# ML estimates for known or invented materials (not first-principles results)

At the ML-r²SCAN+U level, the (0 0 1) face of Ir1 O6 Pb2 Te1 [#12] shows an IP of 4.65 eV.

According to ML-r²SCAN+rVV10, amorphous Sb13P6Se81 (remark: a learned potential made the glass) has a ΔE_form of 0.00 eV per atom.

According to ML-r²SCAN+U, As1 Cr1 Mg1 O22 Ru3 V6 [#2] (temp. 300 K) has a κ_lat without phonon-isotope scattering of 5.9 W/(m·K).

At the ML-DFT-HSE06 level, ZnGa4As4S [Imm2] shows a predicted E_gap of 1.53 eV.

At the ML-DFT-r2SCAN level, Co3 Ga3 Zn1 [#194] shows a bulk modulus K of 132 GPa.

According to ML-r²SCAN+rVV10, F-43m GaAs(100) on F-43m ZnTe(100), fit 2 (remark: this method failed a lab check) has an ideal work of separation (W_sep) of 1.93 J/m^2.

At the ML-r²SCAN+rVV10 with HSE06 band edges level, Mo vacancy in MoSeS [Cmc21] (in the growth that favours it most) (remark: further charges may be stable) shows a formation energy for EF in the middle of the band gap of 3.81 eV.

According to ML-DFT-r2SCAN, La1 Ni2 Si2 Ta1 [#38] has a bare plasma frequency ωpl of 2.36 eV.

According to an ML model of a dielectric-dependent hybrid + spin-orbit coupling, a β-Al0.5In0.25Ga1.25O3/β-AlxIn1−xGaO3 (x = 0.75) heterostructure grown on β-Al0.5In0.25Ga1.25O3(010) (remark: this method failed a lab check) has an electron barrier from the first layer into the second layer of 0.29 eV.

According to ML-DFT-r2SCAN, Na2 O3 Sn1 [#15] (temp. 300 K) has a κ_lat without phonon-isotope scattering of 6.3 W/(m·K).

According to ML-DFT-r2SCAN, NbB in contact with diamond(111) has an interfacial energy γ of 3.94 J/m^2.

At the ML-DFT-r2SCAN level, melt-quenched amorphous Ca0.84Ta0.1Ba0.06O1.15 (remark: a learned potential made the glass) shows a static k value of 14.7.

According to ML-r²SCAN+rVV10, melt-quenched amorphous Ga8Ge19S73 (remark: a learned potential made the glass) has a mass density (ρ) of 2.62 g/cm³.

At the ML-r²SCAN+rVV10 level, Ga14Sn3Sb6Te6 [I-42m] shows an E_f of -0.23 eV per atom.

According to ML-DFT-r2SCAN, Ge3 Ho1 Li3 O9 [#31] has an E_f of -2.34 eV per atom.

According to ML-DFT-r2SCAN, a-SiO2/(Ba,Sn)Ox/a-HfO2 (Ba:Sn = 50:50 in the interlayer) (remark: a learned potential made the glass; this method failed a lab check; the HfO2 is largely crystalline) has a shift in threshold voltage of -0.796 V.

At the ML-DFT-r2SCAN level, Cl2 Cs1 K1 O8 [#166] shows a bulk modulus K of 16.7 GPa.

At the ML-DFT-r2SCAN level, a-B21Co11Cu50Ge18 (remark: a learned potential made the glass; the modulus is about 15% above a fully relaxed glass's) shows a modulus of elasticity of 101 GPa.

According to ML-r²SCAN+rVV10 with HSE06 band edges, a rock-salt KH(100)/cubic HfO2(110) heterostructure has a hole barrier from the film into the substrate of 0.28 eV.

At the ML-DFT-r2SCAN level, the (001) surface of Cs3SrLuTe4Au2 [Cmcm] (from the bulk band edges) shows an IP of 3.22 eV.

At the ML-r²SCAN+rVV10 level, Ag18 Ba3 Bi1 K2 Rh1 [#191] shows a bare plasma frequency ωpl of 3.40 eV.

According to an ML model of a dielectric-dependent hybrid + spin-orbit coupling, Ca0.5Pb0.5GeO3/K0.5Ag0.5SbO3 on AgNbO3(001) (remark: this method failed a lab check) has a hole barrier from the first layer into the second layer of 0.46 eV.

According to ML-r²SCAN+rVV10 with HSE06 band edges, Cd(0001)/Sr-terminated SrHfO3(010) has a Schottky barrier height for electrons of 2.66 eV.

According to ML-r²SCAN+rVV10, melt-quenched amorphous As11Sb17Si33Te39 (remark: a learned potential made the glass) has a modulus of elasticity of 27.7 GPa.

According to ML-DFT-r2SCAN, amorphous Si50Zn50 oxide (remark: a learned potential made the glass) has a static k value of 7.37.

At the ML model of the study of adsorption in HSE06+D4 (starting from r²SCAN's structures) level, the (1 0 0) face of O5 Ra3 Si1 [#140] shows an OH adsorption energy (HSE06+D4) of 0.01 eV.

At the ML-r²SCAN+rVV10 with HSE06 band edges level, a monoclinic ZrO2(111)/cubic MgAl2O4(110) heterostructure shows a hole barrier from the film into the substrate of 0.33 eV.

According to ML-r²SCAN+rVV10, melt-quenched amorphous Si0.55B0.26Na0.14Ti0.05O1.66 (remark: a learned potential made the glass) has a mass density (ρ) of 2.22 g/cm³.

According to ML-DFT-r2SCAN, Ti2SiC MAX phase has an electrical resistivity at 300 K of 15.6 uOhm cm.

According to ML-r²SCAN with hybrid band edges, a B0.7Nb0.3O1.8/4H-SiC stack (remark: a learned potential made the glass; this method failed a lab check) has a conduction band offset (insulator minus the semiconductor) of 0.70 eV.

According to ML-DFT-r2SCAN, the (10-10) face of Cu3 Lu1 [#194] has an E_surf of 1.36 J/m^2.

At the ML model of the study of adsorption in HSE06 (starting from r²SCAN's structures) level, the (0 1 1) face of Al16 Ba2 H9 Li3 O32 [#4] shows a ΔE_ads(OH) at the HSE06 level of 0.85 eV.